Machine-learning estimates.

When the As–Zr antisite pair in Zr4As2O13 in #5 (charge: 0) is calculated with ML-DFT (r2SCAN), the energy to exchange two nearby atoms is 2.2 eV.
We ran an ML model of the study of adsorption in HSE06+D4 (starting from r2SCAN's structures) on YMnIr(101) in #74 and found that its adsorption energy of OH by HSE06+D4 is -2.1 eV.
We ran ML-r2SCAN+U and HSE06 on CoNpF6 in R-3m and found that its electronic permittivity is 2.3.
We ran ML-DFT-PBEsol on HfTa3Nb3C(10-1) in #5 and found that its work function is 3.9 eV.
We ran ML-DFT (r2SCAN) on Ni4Al11(1-11) in #2 and found that its work function is 4.3 eV.
When Os(10-10)/ML GaS is calculated with ML-r2SCAN+rVV10, the unrelaxed work of separation is 1.3 J/m².
When Mg2Pt9Ag in P4/mmm is calculated with ML-DFT (r2SCAN), the bulk modulus is 213 GPa.
When CaMnSi2O6 in #15 is calculated with ML-r2SCAN+U (remark: without LO-TO splitting), the top optical phonon is 1044 cm⁻¹.
We ran ML-hybrid DFT (HSE06) on Fe5Al6Ge5As16 in #81 and found that its predicted band gap is 1.1 eV.
We ran ML-DFT (r2SCAN) on CrPd15Cu4(113) in #123 and found that its surface energy is 1.7 J/m².
When BaSO4(10-1) in #14 (from the bulk band edges) is calculated with ML-DFT (r2SCAN), the ionization potential is 7.3 eV.
We ran ML-DFT (r2SCAN) on La3Re2O10 in #12 and found that its energy of formation is -2.8 eV per atom.
We ran ML-r2SCAN+rVV10 on amorphous Si85Ba7Au4B4 oxynitride with 16% N (remark: a learned potential made the glass) and found that its Young's modulus is 75 GPa.
We ran ML-r2SCAN+rVV10 on Ima2 Ba2In2O5(100) on P-421m BaS3(101), fit 2 (remark: this method failed a lab check) and found that its work of separation is 1.5 J/m².
We ran ML-DFT (r2SCAN) on Al2Ge3N4 in R-3m and found that its bulk modulus is 107 GPa.
We ran ML-HSE06+SOC on In0.3125Ga0.6875Sb/AlAs0.3125Sb0.6875 on GaSb(001) (remark: this method failed a lab check) and found that its electron barrier from the first layer into the second is 0.4 eV.
We ran ML-r2SCAN with HSE06 band edges on a Pd/CdSe(10-10) Schottky junction (remark: this method failed a lab check) and found that its electron barrier is 0.1 eV.
We ran ML-HSE06+SOC on MgS0.625Te0.375/Hg0.625Zn0.375Se on InP(001) (remark: this method failed a lab check) and found that its electron barrier from the first layer into the second is -1.6 eV.
When CaMgSn4Se6 in #164 is calculated with ML-DFT (r2SCAN), the predicted band gap is 0.3 eV.
We ran ML-HSE06 on a learned potential's paths on migration of the copper vacancy in Cu3TaSSe3 in #160 (ion charge: 1, path: the easiest) and found that its migration barrier is 1.0 eV.
We ran ML-DFT (r2SCAN) on Ca3In3Ga14Pd5 in #99 and found that its plasma frequency is 4.4 eV.
When monolayer SnSe on Pb(100) is calculated with ML-r2SCAN+rVV10 with HSE06 band edges (remark: this method failed a lab check), the electron barrier is 0.6 eV.
We ran ML-HSE06 with spin-orbit coupling where it matters, over all directions on SrCa2Si3O9 in #2 and found that its mean electron mass is 0.5 electron masses.
When interstitial oxygen (O_{i}) in C5H9CuNO5 in #2 is calculated with ML-DD-RSH-CAM (remark: further charges may be stable), the transition level above valence band (+1/0) is 2.2 eV.
We ran ML-hybrid DFT (HSE06) on Ra2GdAmO6 in #225 and found that its electronic permittivity is 4.4.
We ran ML-r2SCAN with HSE06's shift on amorphous Hf24.3Si4.7Ti4.3O66.7 (remark: a learned potential made the glass; this method failed a lab check) and found that its predicted Tauc gap is 4.4 eV.
We ran ML-r2SCAN+rVV10 on amorphous Ga11Se89 (remark: a learned potential made the glass) and found that its density is 4.3 g/cm³.
When W(110) deposited on CaTiO3(100) is calculated with ML-r2SCAN+rVV10 (remark: this method failed a lab check), the work of separation is 2.0 J/m².
We ran ML-DFT (r2SCAN) on W4Rh2C in #119 and found that its bulk modulus is 331 GPa.
We ran ML-DFT (r2SCAN) on Ca3Mg2Al6Ga4Pt10 in P1 and found that its energy of formation is -1.0 eV per atom.
When the AlSb/In0.4375Al0.5625As0.5Sb0.5 interface, (001) orientation, at the in-plane lattice constant of InP is calculated with ML-HSE06+SOC (remark: this method failed a lab check), the electron barrier from the first layer into the second is 0.0 eV.
We ran ML-DFT (r2SCAN) on ThAs2O7 in #12 and found that its static permittivity is 9.